| formula | space group | system | method | remark | result |
|---|---|---|---|---|---|
| Pt2SrHf | P4/mmm | (001) surface | ML-r2SCAN+rVV10 | - | E$_{vac}$ − E$_{F}$ 2.1 eV |
| amorphous Ta$_{29.51}$Y$_{0.91}$O$_{58.45}$N$_{11.13}$ | - | - | ML-r2SCAN meta-GGA | a learned potential made the glass | predicted band gap (tail states included) 2.8 eV |